Nb6Si2O11(10-15) surface [P-3m1, No. 164] by ML-r2SCAN -> ionization potential 4.24 eV
Sn4SeI6 [C2/m], (10-1) surface by ML-r2SCAN+rVV10 -> ionization potential 5.64 eV